compound	symmetry	theory	shear modulus [GPa]
V9S11	C2/m, no. 12	ML-r2SCAN meta-GGA	64
Y2Mg5	Imm2, no. 44	ML-r2SCAN meta-GGA	22.0
Sc3Pt3Ga	R3m, no. 160	ML-r2SCAN meta-GGA	38.9
Ga3Si6Sb4	P-6m2, no. 187	ML-r2SCAN meta-GGA	32.4